Calculated results with some random noise added

approximate HSE06 run on monoclinic hafnium(IV) oxide (No. 14), F_i-C_O associate (remark: C_O–F_i can rearrange into a lower defect; F_i can rearrange into a lower defect) finished: binding energy of the complex (energy released on pairing) for n-type limit, EF = Ec = -0.27 eV
approximate HSE06 run on zinc-blende gallium(III) antimonide, Si_Sb-Be_Ga associate finished: binding energy of the complex (energy released on pairing) for (Be_Ga–Si_Sb)′′ formed from Be_Ga′ + Si_Sb′ = -0.71 eV
approximate HSE06 run on θ-aluminum(III) oxide (No. 12), O-vacancy-assisted migration of O-site N, charge state -1 (remark: At the highest saddle the closed shell isn't the lowest electronic state) finished: migration energy barrier along the [0 1 0] direction = 4.93 eV
approximate HSE06 run on diamond cubic elemental silicon, Ni_i-P_Si associate finished: binding energy of the complex (energy released on pairing) for n-type limit, EF = Ec = -0.05 eV
approximate HSE06 run on 4H-carborundum, V_Si-P_C associate (remark: P_C–v_Si(0) can rearrange into a lower defect; P_C–v_Si(-1) can rearrange into a lower defect; P_C–v_Si can rearrange into a lower defect) finished: (0/-) charge transition level above the VBM = 1.53 eV
approximate HSE06 run on β-trisilicon tetranitride (No. 176), Si_N-Al_Si associate finished: binding energy of the complex (energy released on pairing) for neutral pair from neutral constituents = 3.34 eV
approximate r2SCAN run on bixbyite yttrium sesquioxide (No. 206), interstitial In diffusion, charge state +3 finished: three-dimensional migration energy = 1.44 eV
approximate HSE06 run on zinc-blende gallium monoarsenide (No. 216), V_As-Ga_As associate (remark: Ga_As–v_As can rearrange into a lower defect; v_As can rearrange into a lower defect) finished: binding energy of the complex (energy released on pairing) for (Ga_As–V_As)× formed from Ga_As′ + V_As• = 0.49 eV